{"formula": "TiC (100)/ML SnSe contact", "xc": "ML-r2SCAN+rVV10 with HSE06 band edges", "remark": "this method failed a lab check", "n-type SBH [eV]": 1.07}
{"formula": "Hf (0001)/ML HfS2 contact", "xc": "ML-r2SCAN+rVV10 with HSE06 band edges", "remark": "this method failed a lab check", "n-type SBH [eV]": 0.43}
{"formula": "Bi (01-12)/ML ZrSe3 contact", "xc": "ML-r2SCAN+rVV10 with HSE06 band edges", "remark": "this method failed a lab check", "n-type SBH [eV]": 0.43}
{"formula": "Zn (0001)/ML WSe2 contact", "xc": "ML-r2SCAN+rVV10 with HSE06 band edges", "remark": "this method failed a lab check", "n-type SBH [eV]": 0.72}
{"formula": "Ir (111)/ML phosphorene contact", "xc": "ML-r2SCAN+rVV10 with HSE06 band edges", "remark": "this method failed a lab check", "n-type SBH [eV]": 0.39}
{"formula": "TiN (100)/ML ZrSe3 contact", "xc": "ML-r2SCAN+rVV10 with HSE06 band edges", "remark": "this method failed a lab check", "n-type SBH [eV]": 0.34}
{"formula": "Co (10-10)/ML Bi2Te3 contact", "xc": "ML-r2SCAN+rVV10 with HSE06 band edges", "remark": "this method failed a lab check", "n-type SBH [eV]": -0.70}
{"formula": "Pb (110)/ML Bi2Te3 contact", "xc": "ML-r2SCAN+rVV10 with HSE06 band edges", "remark": "this method failed a lab check", "n-type SBH [eV]": -0.77}
{"formula": "Re (10-10)/ML GaS contact", "xc": "ML-r2SCAN+rVV10 with HSE06 band edges", "remark": "this method failed a lab check", "n-type SBH [eV]": 0.89}
{"formula": "Nb2CS2/ML TiS3 contact", "xc": "ML-r2SCAN+rVV10 with HSE06 band edges", "remark": "this method failed a lab check", "n-type SBH [eV]": 0.84}
{"formula": "Pd (111)/ML PtS2 contact", "xc": "ML-r2SCAN+rVV10 with HSE06 band edges", "remark": "this method failed a lab check", "n-type SBH [eV]": 1.26}
{"formula": "Rh (111)/ML MoSSe (S side down) contact", "xc": "ML-r2SCAN+rVV10 with HSE06 band edges", "remark": "this method failed a lab check", "n-type SBH [eV]": 0.74}